Surrogate-model predictions

film of P6₂22 CrSi₂(10-10) on P2₁3 FeSi(110) / estimated r2SCAN+rVV10 / work of separation: 4.4 J m-2
film of Pnnm CaBr₂(100) on Pnma BiF₃(100) / estimated r2SCAN+rVV10 / work of separation: 0.8 J m-2
film of P6₃/mcm Mn₅Ge₃(10-10) on Fd-3m Bi₂Ru₂O₇(110) / estimated r2SCAN+rVV10 / work of separation: 2.7 J m-2
Cmce Bi2TeO6(110) on I4/mcm TlInTe2(110) / estimated r2SCAN+rVV10 / work of separation: 0.8 J m-2
P4/mmm MnPt(110) on Cmcm ZrGe2(010) / estimated r2SCAN+rVV10 / work of separation: 3.8 J m-2
film of P-6m2 WN(0001) on Fm-3m ZrB₁₂(111) / estimated r2SCAN+rVV10 / work of separation: 6.8 J m-2
Pnnm CuSe2(101) on P63/mmc VP(10-10) / estimated r2SCAN+rVV10 / work of separation: 2 J m-2
Ag(111) in contact with PbO(001) / estimated r2SCAN+rVV10 (remark: this method failed a lab check: a work of adhesion's change between two substrates) / work of separation: 0.6 J m-2
film of Fm-3m Pb(110) on P2/c ScNbO₄(010) / estimated r2SCAN+rVV10 (remark: this method failed a lab check: work of separation) / work of separation: 0.4 J m-2
film of I4/mcm Ta₂B(101) on Fm-3m Rh(110) / estimated r2SCAN+rVV10 / work of separation: 5.8 J m-2
film of P-6m2 LiPd(0001) on Pbcn MgNb₂O₆(010) / estimated r2SCAN+rVV10 (remark: this method failed a lab check: work of separation) / work of separation: 1.7 J m-2
film of R-3m HgIn(01-12) on Fm-3m Ag(110) / estimated r2SCAN+rVV10 / work of separation: 1.7 J m-2
P-3m1 BaMg2Sb2(0001) on P63/mmc SrCuAs(0001) / estimated r2SCAN+rVV10 / work of separation: 1.2 J m-2
film of Cmcm CaAg(001) on P6₃/m Si₃N₄(10-10) / estimated r2SCAN+rVV10 (remark: this method failed a lab check: work of separation) / work of separation: 2.4 J m-2
film of P6₃/mmc Tc(0001) on Pnnm Zr₂Se(010) / estimated r2SCAN+rVV10 / work of separation: 3.6 J m-2
film of C2/c CaAl₄O₇(100) on R-3m Ba₃Nb₂O₈(0001) / estimated r2SCAN+rVV10 / work of separation: 1.1 J m-2
film of P6₃mc PbI₂(0001) on R-3m KNdS₂(10-11) / estimated r2SCAN+rVV10 / work of separation: 0.2 J m-2
film of I4/mcm Hf₂Si(101) on Pm-3m LaMg(100) / estimated r2SCAN+rVV10 / work of separation: 2.2 J m-2
film of Im-3m V(100) on P2₁/c NdPO₄(001) / estimated r2SCAN+rVV10 (remark: this method failed a lab check: work of separation) / work of separation: 2 J m-2
I41/amd CaCrO4(101) on R3m GeTe(11-20) / estimated r2SCAN+rVV10 / work of separation: 0.4 J m-2
film of Im-3m Fe(100) on Fm-3m KH(100) / estimated r2SCAN+rVV10 (remark: this method failed a lab check: work of separation) / work of separation: 0.7 J m-2
Pmn21 Cu2MgSiSe4(010) on P-3m1 SrZn2As2(10-11) / estimated r2SCAN+rVV10 / work of separation: 0.4 J m-2
film of I4/mmm Sr₃Ti₂O₇(001) on Fm-3m SrSe(100) / estimated r2SCAN+rVV10 / work of separation: 0.5 J m-2
Cmc21 SrBi2Ta2O9(100) on C2/m Al2O3(100) / estimated r2SCAN+rVV10 / work of separation: 0.9 J m-2
film of Pm-3n Mo₃Ga(110) on R-3 CaMgC₂O₆(10-11) / estimated r2SCAN+rVV10 (remark: this method failed a lab check: work of separation) / work of separation: 0.9 J m-2
film of P6₃/mcm Y₅Ge₃(10-10) on P6₃/mcm Y₅Si₃(10-10) / estimated r2SCAN+rVV10 / work of separation: 3.2 J m-2
film of Fm-3m Pd(100) on F-43m GaAs(111)A / estimated r2SCAN+rVV10 (remark: this method failed a lab check: work of separation) / work of separation: 2.5 J m-2
film of Im-3m Nb(110) on R-3m AgScO₂(0001) / estimated r2SCAN+rVV10 (remark: this method failed a lab check: work of separation) / work of separation: 2.3 J m-2
film of Fm-3m YH₂(110) on Pm-3m TiIr₃(100) / estimated r2SCAN+rVV10 / work of separation: 2.9 J m-2
R-3c Ba3W2O9(01-12) on F-43m NbFeSb(110) / estimated r2SCAN+rVV10 / work of separation: 1.1 J m-2
film of P4/mmm CuAu(101) on Fd-3m HfW₂(111) / estimated r2SCAN+rVV10 / work of separation: 4 J m-2
film of R-3m As(0001) on Fm-3m KI(110) / estimated r2SCAN+rVV10 (remark: this method failed a lab check: work of separation) / work of separation: 0.2 J m-2